Throughout this document, values are a machine-learned model's estimates of what the named functional would produce, not calculations or measurements. Some random noise has been added.

The ML-r2SCAN data give the segregation energy per dopant atom for an extra Ni atom between lattice sites at the interface that Si(001) forms with amorphous Zn0.7Zr0.3O1.3 (remark: an idealized interface; a learned potential made the glass) as 0.16 eV.
Checked the ML-r2SCAN segregation energy (final minus initial energy as the dopant leaves the semiconductor interior for the best interface site) for Zr at an interstitial site located at the Si(001)/PtGe2 (CaCl2 type) boundary (remark: an idealized interface) and got -2.54 eV.
The ML-r2SCAN+rVV10 prediction for the relaxed interfacial work of separation of the Ba(110)/TaN-ended ε-Fe2N-type Ta2N(10-11) interface after the addition of H at a dose of 7.1e14 cm^-2 (remark: this method has passed no lab check, and failed one on pairs that react) is 2.0 J/m².
This section concerns the nearest-neighbour pair of Li substituting for Si and the In_Ge substitutional defect in SiGe (F-43m) (remark: all defects neutral), whose binding energy in ML-HSE06 is about 1.2 eV.
Note that the ML-r2SCAN segregation energy per atom (most stable interface position minus a position inside the semiconductor) for interstitial Zr at the boundary between Si(111) and a film of ScNi2Ga (remark: an idealized interface) is -2.81 eV.
ML-HSE06 | a dopant-vacancy complex of composition Te2V in Si with one Sc atom in an interstitial position attached | trap binding energy (last interstitial only, all species neutral, positive if trapped) | 2.29 eV
ML-r2SCAN bulk-to-interface segregation energy for RhBi on Si(001) with As at a site normally held by Si at the interface (remark: an idealized interface): -0.4 eV.
The value we adopt for the ML-r2SCAN bulk-to-interface segregation energy of Ge at a site normally held by Si sitting between the Hf2Ni film and the Si(001) surface (remark: an idealized interface) is about -0.29 eV.
Method: ML-HSE06; property: pair dissociation energy (energy needed to split the neutral pair into isolated neutral defects); structure: the Te monovacancy paired with Ta substituting for Zn at nearest-neighbour distance in zinc-blende ZnTe; value: 0.68 eV.
Within ML-HSE06, the neutral-pair binding energy (positive when the pair is more stable than its separate neutral parts) for a defect pair in β-Si3N4 with the Fe_Si substitutional defect next to the Sb_Si substitutional defect comes to about 4.5 eV.
Based on ML-r2SCAN+rVV10, the work of separation for an overlayer of Mo(110) on Pd2Si(10-11) (Fe2P structure) with O impurities at 9.4e14 cm⁻² at the buried interface (remark: this method has passed no lab check, and failed one on pairs that react) is estimated at 1.7 J/m².
The ML-r2SCAN film-substrate work of separation (including relaxation, with the impurity remaining on the surface where it is more stable) for the In(101)/fluorite-type CoSi2(110) interface with H at an areal density of 5.0 nm^-2 (remark: not checked against measurements) is about 1.0 J/m².
System: substitutional Sc on the Ga site and a single Si atom replacing Ga side by side in GaSb; functional: ML-HSE06; complex binding energy (sum of the two neutral formation energies minus that of the neutral pair): 0.59 eV.
We report the ML-HSE06 pair binding energy (energy of the isolated neutral defects minus that of the neutral pair) for substitutional S on the O site directly beside Cl occupying one O site in bixbyite Y2O3 as about 0.40 eV.
The ML-r2SCAN data give the segregation energy (minimum dopant energy over interface sites minus its energy within the semiconductor) for a single Al interstitial at the plane of contact between VIr (relaxed from COD 2310206) and Si(111) (remark: an idealized interface) as -2.0 eV.
For the segregation energy (best interface site versus semiconductor bulk, negative values favour pile-up) for the ZrSi/Ge(110) interface with a single Cl interstitial (remark: an idealized interface), the ML-r2SCAN value is -1.79 eV.
